Neural-network predictions for real and hypothetical materials:

## Ag2MgSiTe4 [P2_1/c, #14]
ML-r2SCAN+rVV10 results
bulk modulus: 39.6 GPa

## CaGa4O7 [C2/c], Ca migration by the vacancy mechanism, charge: 2, path: the easiest
ML-HSE06 on a learned potential's paths results
migration barrier: 3.45 eV

## P63/mmc Zr(10-11) on R-3c CaCO3(10-14)
ML-r2SCAN+rVV10 with HSE06 band edges results
remark: this method failed a lab check
electron barrier: 2.17 eV

## AsBBa3O3 [P6_3/mmc, #194], O-on-As antisite
ML-DD-RSH-CAM results
remark: further charges may be stable
transition level above valence band (+1/0): 1.64 eV

## CrLaMgMoO6 [Pc, #7]
ML-r2SCAN+U results
hole mass: 6.1 m_e

## C14H14Br2NbO4 [C2/c, #15]
ML-r2SCAN+rVV10 results
electron effective mass: 13.6 m_e

## Na2Pb2Se2Te [R-3m, #166], Te-on-Pb antisite
ML-DFT-HSE06 results
remark: further charges may be stable
transition level above valence band (+1/0): 0.47 eV

## HgS5Zn4 [C2, #5]
ML-DFT-HSE06 results
predicted band gap: 2.53 eV

## DyAu4In4 [P63/mmc], (0001) surface
ML-DFT-r2SCAN results
surface energy: 0.78 J/m2

## NaNO3 (sodium nitrate) [R3m, #160]
ML-DFT-HSE06 results
predicted band gap: 5.03 eV

## BeCd3Se4 [P-43m, #215], at 300 K
ML-r2SCAN+rVV10 results
isotopically pure lattice thermal conductivity: 5.1 W/(m K)

## As2Mg3O21P4Sr3(20-1) [C2/c, #15], from the bulk band edges
ML-DFT-HSE06 results
ionization potential: 8.50 eV

## AlBaCo4O7 [Cmc2_1, #36]
ML-r2SCAN+U results
formation energy: -1.99 eV/atom

## CuNi2Ta [P4/mmm, #123], neutral vacant Cu site, Cu-rich
ML-DFT-r2SCAN results
formation energy: 1.26 eV

## AgITe3 [Pmna, #53]
ML-r2SCAN+rVV10 results
electron effective mass: 0.60 m_e

## CaZrF6 (calcium hexafluorozirconate) [Fm-3m, #225]
ML-DFT-HSE06 results
predicted band gap: 9.31 eV

## MgS (magnesium sulfide) [P6_3mc, #186], (21-30)-oriented surface, from the bulk band edges
ML-r2SCAN+rVV10 results
ionization potential: 6.82 eV

## InPSeZn [R3m, #160], Se hopping between interstitial positions, path: the easiest
ML-r2SCAN+rVV10 on a learned potential's paths results
migration barrier: 0.63 eV

## non-crystalline SiLaOxNy (Si:La = 53:47, O:N = 89:11)
an ML model of a learned potential results
density: 4.55 g/cm³

## a-Ba0.8La0.2O1.1 on top of single-layer MoSe2
ML-r2SCAN with hybrid band edges results
remark: a learned potential made the glass; this method failed a lab check
electron barrier: 2.60 eV

## CGd6O4Ti [P2_1/m, #11]
ML-DFT-r2SCAN results
formation energy: -2.12 eV/atom

## Pb(111) on Ta-ended TaN(0001) (tungsten carbide structure)
ML-r2SCAN+rVV10 results
remark: this method failed a lab check
work of separation: 2.88 J/m²

## non-crystalline Ge0.22As0.25Sb0.04Te0.49
ML-r2SCAN+rVV10 results
remark: a learned potential made the glass
Young's modulus: 22.9 GPa

## Al4Ba3O9 [P-31c, #163]
ML-DFT-PBEsol results
predicted band gap: 3.54 eV

## As5Ga6I4Sb5 [P-4m2, #115], Ga hopping between interstitial positions, path: the easiest
ML-r2SCAN+rVV10 on a learned potential's paths results
migration barrier: 0.62 eV

## NaHoS2(10-14)/ZnO(11-20) junction
ML-r2SCAN+rVV10 with HSE06 band edges results
remark: 4f levels left out
valence offset (film less substrate): 0.77 eV

## C4H6O3(010) [P2_1/c, #14], from the bulk band edges
ML-DFT-r2SCAN results
ionization potential: 6.55 eV

## CuIr4Ni3Si7Sr3 [C2, #5]
ML-DFT-r2SCAN results
formation energy: -0.70 eV/atom

## RhPb/c-BN(001) interface
ML-DFT-r2SCAN results
interface energy: 4.93 J/m²

## amorphous SiO2/HfO2 with an oxide layer of 50% Gd and 50% Mo
ML-DFT-r2SCAN results
remark: a learned potential made the glass; this method failed a lab check; the HfO2 is largely crystalline
threshold shift: -0.275 V

## AgAu2Ba6 [Pnnm, #58]
ML-DFT-HSE06 results
predicted band gap: 0.00 eV

## a-Zr0.62Fe0.18Ta0.1W0.1
ML-DFT-r2SCAN results
remark: a learned potential made the glass
formation energy: 0.16 eV/atom